Rough figures, taken from calculations and perturbed at random.

For the electron barrier of the X1 oxyorthosilicate-structured La2SiO5(−101)–Tl(0001) interface, approximate r2SCAN+rVV10 with HSE06 band edges yields 2.69 eV.
In the case of Hf incorporated on the In sublattice next to C incorporated on the O sublattice (HfIn–CO) in bixbyite In2O3 (Ia-3, cubic), the binding energy (positive if they attract) (between neutral defects) from approximate HSE is about -0.55 eV.
The value we adopt for the approximate HSE migration barrier (in all three dimensions) of La hopping between interstitial positions in zinc-blende GaP (q=+3) is 1.2 eV.
Using approximate r2SCAN+rVV10 with HSE06 band edges, we find that the electron barrier for a Fe2P-type Pd2Si(10-10) contact on tetragonal MgH2(100) (remark: this method failed a lab check: a barrier's change between two metals on one substrate) is 1.8 eV.
For a F interstitial defect next to substitutional Bi (F(i)–Bi(Ge)) in diamond-cubic Ge, the binding energy (positive if they attract) (between neutral defects) expected from approximate HSE is 1.23 eV.
The table lists the approximate HSE shift of the band offsets (Al0.5Ga0.5As less GaAs) for the B-for-Al or B-for-Ga substitution at the heterointerface of Al0.5Ga0.5As on (001)-oriented GaAs (1.56×10¹⁴/cm²) as about 0.01 eV.
For the ZnSe0.875Te0.125/Zn0.6875Mg0.3125S0.4375Se0.5625 interface on a (001) GaAs substrate, the hole barrier from the first layer into the second at the approximate HSE06 + SOC level of theory is about 0.7 eV.
For the B1 MgO(100)/hexagonal LaBr3(10-11) interface, the work of separation at the approximate r2SCAN+rVV10 level of theory is 0.24 J/m².
Within approximate HSE, the binding energy (positive if they attract) (between neutral defects) for Te incorporated on the As sublattice next to Si incorporated on the Ga sublattice (TeAs–SiGa) in zinc-blende GaAs (F-43m, cubic) comes to about 0.38 eV.
